Estimates, from a fitted model

ML-estimated thermal conductivity [W/(m K)]:
AgAsSe = 0.56
RbCr7Ag7O25 = 0.99
Y1.32Yb0.68Si2O7 = 4.55
OGe2 = 9.3
Ba0.01Sr0.99Zn2Sb2 = 1.96
KGaS2 (potassium thiogallate) = 2.77
Sm2LiAgSe4 = 1.05
Cu12Ge17(Al4O29)2 = 4.92